Learned estimates of DFT results for real and hypothetical materials (not calculations)

an ML model of a dielectric-dependent hybrid+SOC gives the CaSnO3–YLuO3 heterointerface, coherently strained to (001)-oriented BaZrO3 (remark: this method failed a lab check) a valence band offset ΔE_v (positive if lower in the second layer) of -0.98 eV.